According to ML-HSE06, a Rb<sub>2</sub>CrH<sub>5</sub>(113) slab [P4/mmm, tetragonal] (from the bulk band edges) has a valence band maximum below the vacuum level of 4.74 eV. At the ML-r²SCAN level, VIr<sub>3</sub> in contact with β-Ga<sub>2</sub>O<sub>3</sub>(-201) shows an interface energy of 2.21 J/m². At the ML-r2SCAN+rVV10 level, Rb<sub>3</sub>Cs<sub>5</sub>Cl<sub>8</sub> [R-3m, rhombohedral] shows a predicted electronic band gap of 5.45 eV. According to ML-r2SCAN+rVV10, a-Ta<sub>0.82</sub>W<sub>0.18</sub>O<sub>2.59</sub> (remark: a learned potential made the glass) has an E-modulus of 76 GPa. According to ML-r²SCAN, Pd<sub>8</sub>SiBi<sub>2</sub> [C2/m, monoclinic] has a shear modulus of 27.7 GPa. According to ML-r²SCAN, a Li<sub>3</sub>Mn<sub>3</sub>Sn<sub>2</sub>(131) slab [Cmmm, orthorhombic] has a work function φ of 3.77 eV. According to ML-r2SCAN+rVV10, a-Si<sub>0.47</sub>B<sub>0.25</sub>P<sub>0.21</sub>Zn<sub>0.07</sub>O<sub>1.91</sub> (remark: a learned potential made the glass) has a mass density (ρ) of 2.34 g/cm^3. According to ML-r²SCAN, beryllium diphosphide [P4<sub>1</sub>2<sub>1</sub>2, tetragonal] (remark: without LO-TO splitting) has a highest Γ-point phonon frequency of 634 cm-1. At the ML-r2SCAN+rVV10 with HSE06 band edges level, Eu<sub>Sr</sub> in SrGdAgSe<sub>2</sub>S [Cmcm, orthorhombic] (remark: further charges may be stable) shows a transition level ε(1-/0) measured from the VBM of 1.93 eV. At the ML-r2SCAN+U level, MnCrF<sub>4</sub> [P2<sub>1</sub>/c, monoclinic] shows an E<sub>form</sub> of -2.83 eV/atom. At the ML-r²SCAN level, Sr3IrO6 [P1] shows a m<sub>h</sub> of 8.9 mₑ. According to ML-r2SCAN+rVV10 with HSE06 band edges, tetragonal PbTiO<sub>3</sub>(100) with a hexagonal NbSi<sub>2</sub>(0001) overlayer (remark: this method failed a lab check) has a Schottky barrier height for electrons of 0.48 eV.